These calculated values have been blurred a little, so none is exact

| compound | space group | system | theory | remark | result |
|---|---|---|---|---|---|
| baddeleyite-type hafnium(IV) oxide | - | (Sr(Hf)–La(Hf)) defect complex | approximate HSE06 | the host may rearrange around La_Hf–Sr_Hf(-1); the host may rearrange around Sr_Hf(0) | Eb (La(Hf)⁻ + Sr(Hf)⁰ → (La(Hf)-Sr(Hf))⁻, energy cost of separating the pair) 0.77 eV |
| AlN (aluminium nitride) | - | (V(N)–Zn(Al)) defect complex | approximate HSE06 | - | Eb (Zn(Al)⁻ + V(N)²⁺ → (Zn(Al)-V(N))⁺, energy cost of separating the pair) 2.31 eV |
| 4H-carborundum | - | (S(C)–N(C)) defect complex | approximate HSE06 | - | Eb (N(C)⁺ + S(C)⁰ + e⁻ → (N(C)-S(C))⁰, energy cost of separating the pair) -0.07 eV |
| wurtzite GaN | P63mc | Sn on Ga's site next to interstitial H | approximate HSE06 | - | Eb (p-type limit, EF = Ev, energy cost of separating the pair) -0.75 eV |
| theta-aluminum(III) oxide | C2/m, no. 12 | (V(O)–Si(Al)) defect complex | approximate HSE06 | - | Eb (Si(Al)⁺ + V(O)⁰ → (Si(Al)-V(O))⁺, energy cost of separating the pair) 0.45 eV |
| monoclinic gallium sesquioxide | - | (Mg(Ga)–Ca(Ga)) defect complex | approximate HSE06 | the host may rearrange around Ca_Ga–Mg_Ga(+1) | Eb (Ca(Ga)⁺ + Mg(Ga)⁰ → (Ca(Ga)-Mg(Ga))⁺, energy cost of separating the pair) 0.24 eV |